Estimated by a model fitted to DFT

## bcc Mo(111)/tetragonal Ir₃Si(110)
ML-r2SCAN+rVV10 results
separation work: 5.77 J/m2

## tetragonal Hf₂Si(001)/cubic BaSnO₃(100)
ML-r2SCAN+rVV10 results
remark: this method failed a lab check: work of separation
separation work: 3.62 J/m2